Formula; Symmetry; Theory; E_coh [eV per atom]
La5Si3O; I4/mcm; ML-r2SCAN; 5.31
CH8N3O4NbS; C2/c; ML-r²SCAN+rVV10; 4.41
rhombohedral Ag₃Pt₂O₆; R3̄, rhombohedral; ML-r2SCAN; 3.74
BaAlGe4; Pmma; ML-r2SCAN; 3.82
monoclinic Zr₇Sc₃In₃Ga₃Ag; P2₁/m, monoclinic; ML-r2SCAN; 4.60
rhombohedral La₃WC₄; R3̄m, rhombohedral; ML-r2SCAN; 6.53
monoclinic Li₂Tl₃OsO₆; C2/m, monoclinic; ML-r2SCAN; 4.12
monoclinic Cs₆Cu₂O; P2₁/c, monoclinic; ML-r²SCAN+rVV10; 2.07
tetragonal ordered Sr₀.₅Ca₀.₅Sn₃; P4/mmm, tetragonal; ML-r2SCAN; 3.29
Sc2MnAlO6; I4/m; ML-r2SCAN; 6.37
hexagonal Ac₃Cd₅O₁₂; P6̄2m, hexagonal; ML-r2SCAN; 4.45
LaAg3(CN)6·3H2O; P63/mcm; ML-r²SCAN+rVV10; 4.83
triclinic C₁₂H₁₀Cl₂Br₂O₄Pd; P1̄, triclinic; ML-r²SCAN+rVV10; 4.75
orthorhombic BaGe₂Ga₃; Pmc2₁, orthorhombic; ML-r2SCAN; 3.41
hexagonal Sc₂NiGa₄Si₂; P6₃/mmc, hexagonal; ML-r²SCAN+rVV10; 4.43
orthorhombic TlSbSeTe; Immm, orthorhombic; ML-r²SCAN+rVV10; 2.82
tetragonal Y₄CTeSn₂; P4mm, tetragonal; ML-r2SCAN; 5.01
cubic K₂Pb₂S₃; I2₁3, cubic; ML-r2SCAN; 3.20
tetragonal Pd₄MnGa₅; P4/mmm, tetragonal; ML-r2SCAN; 3.86
BaFe2GeSe6; C2/c; ML-r2SCAN; 3.73
Y5Sb4Se; I4/mmm; ML-r²SCAN+rVV10; 5.10
orthorhombic Ni₈Zn; Pmmm, orthorhombic; ML-r2SCAN; 4.34
monoclinic La₃Ir₃Zn₂; P2/c, monoclinic; ML-r2SCAN; 5.19
orthorhombic Zr₄GeMo₃P₂SN₄; Cmmm, orthorhombic; ML-r2SCAN; 6.08
Sr4Mg2Bi4As2O15; P1; ML-r2SCAN; 4.61
orthorhombic K₂Ac₂US₆; P222, orthorhombic; ML-r²SCAN+rVV10; 5.15
orthorhombic Mg₆CoB₂; Imm2, orthorhombic; ML-r2SCAN; 2.98
tetragonal KRbTl₂Cl₈; I4̄, tetragonal; ML-r²SCAN+rVV10; 2.82
tetragonal Sc₂Mg₂Ag₂PtZn; P4̄m2, tetragonal; ML-r2SCAN; 3.48
ScRh2Sn; Fm-3m; ML-r2SCAN; 5.48
AgCaF5; Imma; ML-r2SCAN; 3.73
tetragonal Ba₂NdRuO₆; I4/m, tetragonal; ML-r2SCAN; 5.82